Machine-learning estimates, not calculations

Q: What does ML-predicted r²SCAN+rVV10 give for Pm-3m FeNi3(111) on Pm-3m YbHg(111)?
A: The work of separation is 2.6 J/m2.

Q: What does ML-predicted r²SCAN+rVV10 give for hexagonal Mg (10-11) covered by fcc Ag (111)?
A: The work of separation is 1.9 J/m2.

Q: What does ML-predicted r²SCAN+rVV10 give for rhombohedral KLaO2 (10-14) covered by rhombohedral Ti5Al2C3 (0001) (remark: this method failed a lab check: work of separation)?
A: The work of separation is 1.3 J/m2.

Task: estimate the ML-predicted r²SCAN+rVV10 result for cubic LaS (100) covered by cubic V3Si (100).
Answer: work of separation 1.9 J/m2

Task: estimate the ML-predicted r²SCAN+rVV10 result for cubic BaSnO3 (110) covered by cubic ScNiSb (100).
Answer: work of separation 2.36 J/m2

Task: estimate the ML-predicted r²SCAN+rVV10 result for L21 Co2FeAl (110) covered by orthorhombic NbB (010).
Answer: work of separation 4.23 J/m2

Q: What does ML-predicted r²SCAN+rVV10 give for I4/mmm Ba2ZnN2(001) on I4/m Ga2Te5(121)?
A: The work of separation is 0.84 J/m2.

Task: estimate the ML-predicted r²SCAN+rVV10 result for cubic GaAs (100) covered by hexagonal WSe2 (0001).
Answer: work of separation 0.34 J/m2